Estimates for ideal, clean interfaces

compound	theory	remark	work of separation [J/m^2]
CoF2(100) (P42/mnm)/SrS(100) (Fm-3m)	ML-estimated r²SCAN+rVV10	-	0.7
P4/nmm TaMoN(001) on P-3m1 Ni2In3(01-11)	ML-estimated r²SCAN+rVV10	-	1.65
Ce(111) coating on KBr(001)	ML-estimated r²SCAN+rVV10	this method failed a lab check: a work of adhesion's change between two substrates	0.43
HfS2(0001) (P-3m1)/BP(111)B (F-43m)	ML-estimated r²SCAN+rVV10	-	0.4
Ru2B3(10-12) (P63/mmc)/Rh(100) (Fm-3m)	ML-estimated r²SCAN+rVV10	-	4.84
Cmc21 SrBi2Ta2O9(100) on I41/amd BaCu2O2(001)	ML-estimated r²SCAN+rVV10	-	1.41
Pm-3m Ti3InN(100) on P63/mmc PdTe(0001)	ML-estimated r²SCAN+rVV10	-	2.95
Ca(001) coating on MoB(112)	ML-estimated r²SCAN+rVV10	this method has passed no lab check, and failed one on pairs that react	2.41